Estimates from a network trained on simulations for materials that may not exist (not simulated directly):

We ran ML-r²SCAN+rVV10 on the P6_3/mmc Tc(0001)/P4_2/nmc ZrO2(001) interface (remark: this method failed a lab check) and found that its separation work is 1.83 J/m2.

We ran ML-r²SCAN on U8Ga (I4/mmm) and found that its ΔHf is 0.00 eV/atom.

We ran ML-r²SCAN and r²SCAN+rVV10 on ordered Mg0.4Cd0.2Zn0.4Se (Cmc2_1, #36) and found that its low-frequency dielectric constant is 8.3.

When the HfMo2–BAs(110) interface is calculated with ML-r²SCAN, the interfacial energy is 0.67 J/m2.